film of hexagonal Dy(0001) on tetragonal SnF4(001), coincidence cell 2; ML-r²SCAN+rVV10 with HSE06 band edges (remark: this method failed a lab check; 4f levels left out); hole barrier: 5.5 eV
Fd-3m ZrW2(111) on R-3m AgScO2(0001), fit 2; ML-r²SCAN+rVV10 with HSE06 band edges (remark: this method failed a lab check); hole barrier: 2.1 eV
film of tetragonal Ti5Si4(100) on rhombohedral NiTiO3(0001); ML-r²SCAN+rVV10 with HSE06 band edges (remark: this method failed a lab check); hole barrier: 3.3 eV
film of hexagonal NbN(10-10) on fergusonite PrNbO4(110); ML-r²SCAN+rVV10 with HSE06 band edges (remark: this method failed a lab check; 4f levels left out); hole barrier: 1.9 eV
film of tetragonal W5Si3(100) on rhombohedral InF3(0001); ML-r²SCAN+rVV10 with HSE06 band edges (remark: this method failed a lab check); hole barrier: 5.7 eV
film of fcc Pb(110) on cubic Gd2O3(110); ML-r²SCAN+rVV10 with HSE06 band edges (remark: this method failed a lab check; 4f levels left out); hole barrier: 3.6 eV
Pm-3m LaPd3(100) on Pca21 HfO2(100); ML-r²SCAN+rVV10 with HSE06 band edges (remark: this method failed a lab check); hole barrier: 4.3 eV
film of Pu2C3-type Y2C3(100) on cubic ZnS(111)A, coincidence cell 2; ML-r²SCAN+rVV10 with HSE06 band edges (remark: this method failed a lab check); hole barrier: 2.4 eV
film of α2-Ti3Al(0001) on orthorhombic Na2S5(011); ML-r²SCAN+rVV10 with HSE06 band edges (remark: this method failed a lab check); hole barrier: 1.3 eV
Pm-3m Cu3Au(100) on P-31m InSiTe3(0001); ML-r²SCAN+rVV10 with HSE06 band edges (remark: this method failed a lab check); hole barrier: 0.8 eV
film of pyrite-type PdAs2(110) on rhombohedral RbIO3(11-20); ML-r²SCAN+rVV10 with HSE06 band edges (remark: this method failed a lab check); hole barrier: 2.6 eV
film of hexagonal La(0001) on cubic CdS(111)A, coincidence cell 2; ML-r²SCAN+rVV10 with HSE06 band edges (remark: this method failed a lab check); hole barrier: 2.1 eV
Pm-3m TbHg(100) on Pc Ag2ZnSiS4(010); ML-r²SCAN+rVV10 with HSE06 band edges (remark: this method failed a lab check; 4f levels left out); hole barrier: 2.2 eV
film of C15 YRh2(100) on cubic Tm2O3(110); ML-r²SCAN+rVV10 with HSE06 band edges (remark: this method failed a lab check; 4f levels left out); hole barrier: 4.1 eV
P4/mmm MnAl(001) on R-3m Ba3V2O8(0001); ML-r²SCAN+rVV10 with HSE06 band edges (remark: this method failed a lab check); hole barrier: 4.6 eV
Pm-3m LaPb3(110) on I222 Ag2BaSnS4(100); ML-r²SCAN+rVV10 with HSE06 band edges (remark: this method failed a lab check); hole barrier: 0.8 eV
film of fcc Al(100) on rhombohedral ZnSnF6(01-12); ML-r²SCAN+rVV10 with HSE06 band edges (remark: this method failed a lab check); hole barrier: 6.3 eV
film of TiSi2(010) [Cmcm] on tetragonal BaTe2(112); ML-r²SCAN+rVV10 with HSE06 band edges (remark: this method failed a lab check); hole barrier: 0.4 eV
film of marcasite-type NiSb2(110) on orthorhombic Rb2S3(110); ML-r²SCAN+rVV10 with HSE06 band edges (remark: this method failed a lab check); hole barrier: 1.0 eV
P63/mmc Os(0001) on R-3m Ca2PI(10-14); ML-r²SCAN+rVV10 with HSE06 band edges (remark: this method failed a lab check); hole barrier: 1.6 eV
film of β-WP2(010) on tetragonal TlInSe2(100); ML-r²SCAN+rVV10 with HSE06 band edges (remark: this method failed a lab check); hole barrier: 0.9 eV
Pm-3m HoHg(110) on Pmc21 AlGaN2(110) [wurtzite (10-10)], fit 2; ML-r²SCAN+rVV10 with HSE06 band edges (remark: this method failed a lab check; 4f levels left out); hole barrier: 2.6 eV
P63/mmc NbSe2(0001) on F-43m BeS(110); ML-r²SCAN+rVV10 with HSE06 band edges (remark: this method failed a lab check); hole barrier: 1.5 eV
film of trigonal Ta2C(0001) on ferroelectric orthorhombic ZrO2(100); ML-r²SCAN+rVV10 with HSE06 band edges (remark: this method failed a lab check); hole barrier: 4.4 eV
film of orthorhombic ZrGe2(010) on monoclinic As2Te3(001); ML-r²SCAN+rVV10 with HSE06 band edges (remark: this method failed a lab check); hole barrier: 0.5 eV
film of hexagonal TaSi2(10-10) on trigonal La2O2S(0001); ML-r²SCAN+rVV10 with HSE06 band edges (remark: this method failed a lab check); hole barrier: 3.1 eV
P63/mmc NbSe2(0001) on F-43m ZnS(111)A; ML-r²SCAN+rVV10 with HSE06 band edges (remark: this method failed a lab check); hole barrier: 0.5 eV
Fd-3m LaMg2(100) on P3121 Te(10-10); ML-r²SCAN+rVV10 with HSE06 band edges (remark: this method failed a lab check); hole barrier: 0.1 eV
Fm-3m Pt(111) on R-3m RbDyO2(0001); ML-r²SCAN+rVV10 with HSE06 band edges (remark: this method failed a lab check; 4f levels left out); hole barrier: 0.8 eV
P63/mmc Be(10-10) on P4/nmm ThOS(001), fit 2; ML-r²SCAN+rVV10 with HSE06 band edges (remark: this method failed a lab check); hole barrier: 2.1 eV
film of marcasite-type NiSb2(101) on orthorhombic LaAsTe(001); ML-r²SCAN+rVV10 with HSE06 band edges (remark: this method failed a lab check); hole barrier: 0.3 eV
Fm-3m NdTe(100) on I4/mmm CsAuCl3(001); ML-r²SCAN+rVV10 with HSE06 band edges (remark: this method failed a lab check; 4f levels left out); hole barrier: 0.8 eV